Estimates, from a fitted model

Input parameters for Sr2ZnP2: ML-estimated fundamental gap = 2.0 eV